According to ML-r2SCAN meta-GGA, Sn₂Ni₄Y (I4/mcm, no. 140) has an interband ε2 (1 eV) of 26.1.